At the ML-r2SCAN shifted to the HSE06 gap level, BaMnAsF (P4/nmm) shows a refractive index at 589 nm (across c) of 3.16. According to ML-r2SCAN+rVV10 shifted to the HSE06 gap, K3Y3PaSe8 (R-3m) has a refractive index at 589 nm (across c) of 2.32. According to ML-r2SCAN+rVV10 shifted to the HSE06 gap, Cs2PaBr5H (I4mm) has a refractive index at 589 nm (across c) of 1.76. At the ML-r2SCAN+U shifted to the HSE06 gap level, ScAl(LaO3)2 (R-3) shows a refractive index at 589 nm (across c) of 2.09. According to ML-r2SCAN shifted to the HSE06 gap, Ca6N3H2I (P-3m1) has a refractive index at 589 nm (across c) of 2.35. According to ML-r2SCAN shifted to the HSE06 gap, LiCO (I4/mmm) has a refractive index at 589 nm (across c) of 1.69. At the ML-r2SCAN+rVV10 shifted to the HSE06 gap level, Cs4AgI3 (P321) shows a refractive index at 589 nm (across c) of 1.95. According to ML-r2SCAN shifted to the HSE06 gap, Mg2CdZnS4 (I-42m) has a refractive index at 589 nm (across c) of 2.21. According to ML-r2SCAN shifted to the HSE06 gap, BaZrTeO6 (P312) has a refractive index at 589 nm (across c) of 1.87. At the ML-r2SCAN shifted to the HSE06 gap level, NiS (P63/mmc) shows a refractive index at 589 nm (across c) of 4.11. At the ML-r2SCAN+U shifted to the HSE06 gap level, Tl-1212 TlSr2YCu2O7 shows a refractive index at 589 nm (across c) of 2.61. According to ML-r2SCAN shifted to the HSE06 gap, Y2TlGe3OsO10 (P3) has a refractive index at 589 nm (across c) of 2.15. At the ML-r2SCAN+U shifted to the HSE06 gap level, Sr3Mn2RuO9 (R-3m) shows a refractive index at 589 nm (across c) of 2.96. At the ML-r2SCAN shifted to the HSE06 gap level, KAcNb2O7 (P4/mmm) shows a refractive index at 589 nm (across c) of 2.05. At the ML-r2SCAN shifted to the HSE06 gap level, Na2BaTa2O7 (I4/mmm) shows a refractive index at 589 nm (across c) of 2.00. At the ML-r2SCAN+rVV10 shifted to the HSE06 gap level, Cs2Se2Te (R-3m) shows a refractive index at 589 nm (across c) of 2.81. At the ML-r2SCAN+rVV10 shifted to the HSE06 gap level, In4Sn2PbBr2Cl14 (R-3) shows a refractive index at 589 nm (across c) of 2.12. At the ML-r2SCAN shifted to the HSE06 gap level, AgSiF6 (R-3) shows a refractive index at 589 nm (across c) of 1.76. According to ML-r2SCAN+U shifted to the HSE06 gap, Ba2MnTiO6 (R-3m) has a refractive index at 589 nm (across c) of 2.37. At the ML-r2SCAN+rVV10 shifted to the HSE06 gap level, FrAgTeCl6 (P312) shows a refractive index at 589 nm (across c) of 1.99. According to ML-r2SCAN+U shifted to the HSE06 gap, CoCrCl6 (R-3) has a refractive index at 589 nm (across c) of 2.26. According to ML-r2SCAN+rVV10 shifted to the HSE06 gap, KCaLuCl6 (P-31c) has a refractive index at 589 nm (across c) of 1.67. According to ML-r2SCAN+rVV10 shifted to the HSE06 gap, Ba3Mg2HgTe2S4 (P-31c) has a refractive index at 589 nm (across c) of 2.69. According to ML-r2SCAN shifted to the HSE06 gap, Rb3(SO4)F (I4/mcm) has a refractive index at 589 nm (across c) of 1.53. According to ML-r2SCAN shifted to the HSE06 gap, NiSn3P4 (I-42m) has a refractive index at 589 nm (across c) of 4.68. At the ML-r2SCAN shifted to the HSE06 gap level, SrBeBiH (P63mc) shows a refractive index at 589 nm (across c) of 3.87. According to ML-r2SCAN+U shifted to the HSE06 gap, NiGaFeO4 (P4122) has a refractive index at 589 nm (across c) of 2.16. According to ML-r2SCAN+U shifted to the HSE06 gap, MnInFe2AgF11 (P-31c) has a refractive index at 589 nm (across c) of 1.60. According to ML-r2SCAN+rVV10 shifted to the HSE06 gap, BaClF (P4/nmm) has a refractive index at 589 nm (across c) of 1.71. According to ML-r2SCAN+rVV10 shifted to the HSE06 gap, Cs4LaCe3Se8 (R-3m) has a refractive index at 589 nm (across c) of 2.15. At the ML-r2SCAN+rVV10 shifted to the HSE06 gap level, MgSe2O6F2 (P-3) shows a refractive index at 589 nm (across c) of 1.64. According to ML-r2SCAN+rVV10 shifted to the HSE06 gap, In3As4F9 (R-3m) has a refractive index at 589 nm (across c) of 2.64.